Estimated by a model fitted to DFT

At the ML-hybrid DFT (HSE06) level, In on Ti's site next to Te on O's site in rutile TiO2 [P42/mnm] shows a binding energy for (In(Ti)-Te(O))••••• from In(Ti)′ + Te(O)•••••• (positive = bound) of 0.56 eV. According to ML-estimated hybrid DFT (HSE06), the Ni–Cl complex (Ni(In)–Cl(P)) in indium phosphide has a binding energy for neutral defects (positive = bound) of 1.74 eV. According to ML-predicted DFT (r2SCAN), diffusion of interstitial Ar in zircon-type hafnium silicate (net charge 0) has a migration barrier of 0.17 eV. According to estimated hybrid DFT (HSE06), the Zn–Sr complex (Zn(In)–Sr(In)) in bixbyite indium oxide [No. 206] (remark: shallow levels aren't counted) has an acceptor level (1−/0) above Ev of 1.26 eV. According to ML-estimated hybrid DFT (HSE06), the Fe–Al complex (Fe(Zr)–Al(Zr)) in monoclinic zirconia (remark: shallow levels aren't counted) has a double donor level (1+/2+) below Ec of 4.87 eV. According to ML-estimated hybrid DFT (HSE06), Cd on In's site next to Mn on Zn's site in InGaZnO4 [P2/m] (an ordered alloy) has a binding energy for neutral defects (positive = bound) of 1.02 eV. According to ML-hybrid DFT (HSE06), the Li–Fe complex (Li(Al)–Fe(Al)) in α-alumina has a binding energy for (Fe(Al)-Li(Al))′ from Fe(Al)× + Li(Al)′ (positive = bound) of 0.94 eV. At the ML-predicted hybrid DFT (HSE06) level, an interstitial vanadium atom next to a Se substitutional on O in hexagonal lanthanum oxide [No. 164] (remark: shallow levels aren't counted) shows a donor level (0/1+) above Ev of 4.08 eV. According to ML-predicted hybrid DFT (HSE06), the P–Ag complex (P(O)–Ag(Si)) in alpha-quartz silica has a binding energy for (Ag(Si)-P(O))• from Ag(Si)× + P(O)• (positive = bound) of 6.4 eV. According to surrogate hybrid DFT (HSE06), the Mn–C complex (Mn(i)–C(i)) in 4H-silicon carbide (remark: shallow levels aren't counted) has an acceptor level (1−/0) above Ev of 2.5 eV. At the surrogate hybrid DFT (HSE06) level, the Na–Y complex (Na(i)–Y(Hf)) in monoclinic hafnium oxide shows a binding energy for (Y(Hf)-Na(i))• from Y(Hf)× + Na(i)• (positive = bound) of 0.14 eV. According to estimated hybrid DFT (HSE06), In on Al's site next to Si on Al's site in wurtzite AlN [P63mc] has a binding energy for (In(Al)-Si(Al))• from In(Al)× + Si(Al)• (positive = bound) of 0.07 eV. At the surrogate hybrid DFT (HSE06) level, a vacancy of Ge next to interstitial N in diamond-cubic Ge [Fd-3m] shows a binding energy for neutral defects (positive = bound) of 2.3 eV. According to estimated DFT (r2SCAN), Ga migration by the interstitial mechanism in CaF2 [Fm-3m] (fluorite-type, charge +1) has a migration barrier of 1.25 eV. According to ML-hybrid DFT (HSE06), the P–Mg complex (P(N)–Mg(B)) in c-boron nitride has a binding energy for EF = Ev + Eg/2 (positive = bound) of -0.82 eV. According to surrogate hybrid DFT (HSE06), Hf on Ga's site next to Li on Ga's site in wurtzite GaN [P63mc] (remark: shallow levels aren't counted) has a donor level (0/1+) below Ec of 3.07 eV. At the estimated hybrid DFT (HSE06) level, N on As's site next to interstitial Na in zinc-blende GaAs [F-43m] shows a binding energy for (N(As)-Na(i))• from N(As)× + Na(i)• (positive = bound) of -0.13 eV. According to ML-hybrid DFT (HSE06), the O–Sc complex (O(i)–Sc(Be)) in bromellite (beryllium oxide) (remark: shallow levels aren't counted) has a transition level (3−/1−) below Ec of 1.15 eV. According to ML-predicted hybrid DFT (HSE06), the K–H complex (K(i)–H(i)) in diamond (carbon) has a binding energy for (H(i)-K(i))× from H(i)′ + K(i)• (positive = bound) of 2.03 eV. According to ML-predicted hybrid DFT (HSE06), the vacancy–vacancy complex (V(Ga)–V(Ga)) in beta-gallium oxide (remark: shallow levels aren't counted) has a triple acceptor level (3−/2−) above Ev of 2.48 eV. At the surrogate hybrid DFT (HSE06) level, the Nb–Hf complex (Nb(Sn)–Hf(Sn)) in cassiterite (tin dioxide) shows a binding energy for EF = Ev + Eg/2 (positive = bound) of 0.16 eV. At the estimated hybrid DFT (HSE06) level, the Na–vacancy complex (Na(i)–V(Si)) in silicon (remark: shallow levels aren't counted) shows an acceptor level (1−/0) above Ev of 0.69 eV. According to ML-predicted DFT (r2SCAN), diffusion of interstitial Ar in rhombohedral lithium tantalate (net charge 0) has a migration barrier of 0.98 eV. At the surrogate hybrid DFT (HSE06) level, Si on N's site next to Y on Si's site in beta-Si3N4 [P63/m] shows a binding energy for (Si(N)-Y(Si))× from Si(N)• + Y(Si)′ (positive = bound) of 0.72 eV. According to surrogate hybrid DFT (HSE06), the Fe–N complex (Fe(i)–N(O)) in zinc oxide has a binding energy for (N(O)-Fe(i))× from N(O)′ + Fe(i)• (positive = bound) of 0.96 eV. At the surrogate DFT (r2SCAN) level, diffusion of interstitial Sn in orthorhombic disilicon dinitride oxide (net charge 0) shows a migration barrier of 0.93 eV. According to surrogate hybrid DFT (HSE06), B on Ge's site next to Mg on Ge's site in alpha-quartz GeO2 [P3121] has a binding energy for (B(Ge)-Mg(Ge))•• from B(Ge)× + Mg(Ge)•• (positive = bound) of 1.53 eV. At the ML-estimated hybrid DFT (HSE06) level, the W–Al complex (W(Sc)–Al(Sc)) in cubic scandium oxide [No. 206] shows a binding energy for (Al(Sc)-W(Sc))′′ from Al(Sc)× + W(Sc)′′ (positive = bound) of 0.28 eV. According to ML-hybrid DFT (HSE06), Ba on Hf's site next to Zn on Hf's site in HfZrO4 [Pc] (an ordered alloy) (remark: shallow levels aren't counted) has a donor level (0/1+) above Ev of 0.69 eV.